None of the values below was calculated or measured; each is a machine-learned estimate of what the named method would yield. Some random noise has been added.

If surrogate HSE06 is used for Ta on the Ti sublattice and a vacancy left by a missing Ti atom side by side in TiO2 (P42/mnm) (remark: all defects neutral), the resulting pairwise binding energy is 3.0 eV.
The pair binding energy that surrogate HSE06 assigns to a single Pt atom replacing Ga and the N vacancy on neighbouring sites in GaN (remark: all defects neutral) is 3.1 eV.
What does surrogate HSE06 give for the neutral complex binding energy of the first-neighbour pair formed by Ga substituting for Mg and a single Cl atom replacing O in MgO (Fm-3m)? about 0.8 eV.
In this work, the defect-pair binding energy for interstitial Zr immediately neighbouring Cl at an interstitial site in InGaAs2 (P-4m2) (remark: all defects neutral) at the surrogate HSE06 level is about 0.8 eV.
[surrogate HSE06] The pair binding energy for a single Ni interstitial captured by the C monovacancy in 3C-SiC (remark: all defects neutral) is 3.97 eV.
For substitutional Bi on the C site directly beside Co substituting for Si in 3C-SiC, we find the surrogate HSE06 pair binding strength (energy by which the neutral pair lies below its separate neutral constituents) to be 4.1 eV.
We report the surrogate HSE06 neutral-state binding energy for As substituting for P immediately neighbouring C at an interstitial site in zinc-blende GaP as 0.6 eV.
The surrogate HSE06 data give the pairing energy (isolated neutral defects minus neutral pair, positive if bound) for monoclinic ZrO2 with substitutional Cu on the Zr site sitting right next to P at a site normally held by O as 4.1 eV.
With the surrogate HSE06 functional, the pairing energy (isolated neutral defects minus neutral pair, positive if bound) for β-Si3N4 containing Bi on the N sublattice and the Ti interstitial as nearest neighbours works out to -0.9 eV.
As for an empty B lattice site immediately neighbouring a single O atom replacing As in zinc-blende BAs, the binding energy (cost of moving the two defects far apart, all species neutral) with surrogate HSE06 comes out at 2.29 eV.
For bulk 2H-WS2 containing one H atom in place of a host S atom and one Zr atom in place of a host W atom as nearest neighbours, the surrogate HSE06 association energy (energy released on pairing, with all species neutral) is 1.3 eV.
Note that the surrogate HSE06 neutral binding energy (referenced to the two isolated neutral defects, positive if pairing is favoured) for S at a site normally held by O and the Pd interstitial in adjacent positions in the α-Al2O3 lattice is about 0.6 eV.
In this work, the neutral-state binding energy for one As atom in place of a host Se atom adjacent to one Ni atom in place of a host W atom in monolayer WSe2 at the surrogate HSE06 level is 1.3 eV.
